Machine-learning estimates, not calculations

monoclinic HfO2 [P21/c], single Ta atom replacing Hf with the Li_i defect as its nearest neighbour by ML-estimated HSE06 => binding energy associated with Ta_Hf(0) + Li_i(+1) → Ta_Hf–Li_i(+1) 0.18 eV
BN [F-43m], Mg substituting for B and C occupying one B site on neighbouring sites by surrogate HSE06 => charge-conserving binding energy for C_B(+1) + Mg_B(0) → C_B–Mg_B(+1) 0.67 eV
bulk 2H-WSe2, nearest-neighbour pair of Be at a site normally held by W and Mg substituting for W by ML-predicted HSE06 => binding energy with the Fermi level at the valence band's top 1.35 eV
wurtzite GaN, complex of substitutional Re on the Ga sublattice and a Be interstitial by estimated HSE06 => complex binding energy for total charge +5 -2.45 eV
alpha-Al2O3, Li_Al-N_O pair by surrogate HSE06 => fixed-charge binding energy (q = +1) 3.28 eV
beta-Ga2O3 [C2/m], As on O's site next to interstitial Ga by ML-predicted HSE06 => energy released by the reaction As_O(-1) + Ga_i(+3) → As_O–Ga_i(+2) 2.02 eV
rutile GeO2, Cl at a site normally held by O directly beside Na at an interstitial site by ML-HSE06 => binding energy at E_F = mid-gap -0.23 eV
β-Si3N4, Ga_Si-Ga_Si pair by surrogate HSE06 => complex binding energy with E_F at the conduction band's bottom -0.73 eV
ZB InP, Mn on In's site next to interstitial Cr by ML-estimated HSE06 => complex binding energy, Mn_In(-1) + Cr_i(+1) → Mn_In–Cr_i(0) 0.99 eV
cubic ZnS, complex of Cd on the Zn site and a Be_i interstitial by ML-estimated HSE06 => charge-conserving binding energy for Cd_Zn(0) + Be_i(0) → Cd_Zn–Be_i(0) 0.31 eV
rhombohedral LaAlO3, substitutional Mn on the La site and the Ti_Al substitutional defect on neighbouring sites by ML-HSE06 => binding energy (positive if they attract) (Mn_La(-1) + Ti_Al(+1) → Mn_La–Ti_Al(0)) 0.38 eV
bixbyite In2O3, complex of a single Cr interstitial and a single F interstitial at nearest-neighbour separation by ML-predicted HSE06 => neutral binding energy 2.26 eV
α-quartz SiO2 [P3221], first-neighbour pair formed by K substituting for Si and the Al-on-Si substitution by ML-HSE06 => energy gain upon Al_Si(-1) + K_Si(+1) → Al_Si–K_Si(0) 1.89 eV
CuAu-type InGaAs2, Mn in place of one In atom paired with a Be_i interstitial, an ordered alloy by ML-predicted HSE06 => energy released by the reaction Mn_In(-1) + Be_i(+2) → Mn_In–Be_i(+1) 0.93 eV
monoclinic ZrO2, Sn on the Zr sublattice as a nearest neighbour of the Ca_Zr substitutional defect by surrogate HSE06 => fixed-charge binding energy (q = -2) 0.16 eV
diamond (C), complex of a F atom occupying a C site and a Li interstitial by estimated HSE06 => binding energy for F_C(-2) + Li_i(0) → F_C–Li_i(-2) 5.54 eV
silicon, interstitial Cr in the first coordination shell of N at an interstitial site by surrogate HSE06 => defect-pair binding energy for Cr_i(+1) + N_i(0) → Cr_i–N_i(+1) 1.46 eV
zinc-blende GaAs, Be-on-Ga substitution in the first coordination shell of the Na-on-Ga substitution by ML-predicted HSE06 => binding energy (positive if they attract) (between neutral defects) 0.4 eV
B4 ZnO, Mg_Zn substitution next to niobium at a zinc site by estimated HSE06 => complex binding energy for total charge +1 0.01 eV
wurtzite AlN, substitutional Se on the N sublattice beside C at a N site by estimated HSE06 => energy released by the reaction C_N(-1) + Se_N(+1) → C_N–Se_N(0) 0.65 eV
germanium, nearest-neighbor pair of fluorine replacing a germanium atom and substitutional aluminum on the germanium sublattice by ML-estimated HSE06 => binding energy (positive if they attract) (between neutral defects) 1.97 eV
rutile SnO2 [P42/mnm], nearest-neighbour pair of one Y atom in place of a host Sn atom and substitutional Ti on the Sn site by ML-estimated HSE06 => pair binding energy for a Fermi level at the conduction band's bottom 0.27 eV
hexagonal La2O3, C substituting for La paired with Zn at a site normally held by La at nearest-neighbour distance by ML-predicted HSE06 => binding energy (attraction positive) for C_La(+1) + Zn_La(+1) → C_La–Zn_La(+2) 1.09 eV
fluorite CaF2, Na_Ca-Ta_Ca complex by estimated HSE06 => Fermi-level-dependent binding energy at the conduction band's bottom -0.65 eV
sinoite (Si2N2O), interstitial Cu next to interstitial Li by ML-HSE06 => binding energy associated with Cu_i(-1) + Li_i(+1) → Cu_i–Li_i(0) 1.8 eV
4H-SiC [P63mc], Co_C substitutional defect in the first coordination shell of one As atom in place of a host C atom by ML-estimated HSE06 => reaction energy gain for As_C(+1) + Co_C(+2) → As_C–Co_C(+3) -0.55 eV
HfZrO4 [Pc], Al on the Zr sublattice immediately neighbouring In occupying one Zr site, an ordered alloy by ML-estimated HSE06 => binding energy of the 0 complex 1.26 eV
InGaZnO4 [P2/m], nearest-neighbor pair of Y on the Zn site and a Be atom occupying an In site, an ordered alloy by ML-estimated HSE06 => binding energy at E_F = the valence band's top 0.16 eV
zinc-blende SiGe [F-43m], complex of an extra F atom between lattice sites and one Se atom in place of a host Si atom at nearest-neighbour separation, an ordered alloy by surrogate HSE06 => charge-conserving binding energy for Se_Si(+2) + F_i(-1) → Se_Si–F_i(+1) 0.89 eV